Neural-network predictions for materials that may not exist (not first-principles results):

ML-r2SCAN+rVV10 gives the scandium molybdenum oxide ScMoO₆ (P1̄, No. 2) a lead of parallel spins over the best other order of -4 meV per magnetic atom.
ML-r²SCAN predicts that Ta₉Si₄Mo₃P₁₆ (R3̄m, No. 166) has a lead of parallel spins over the best other order of -2 meV per magnetic atom.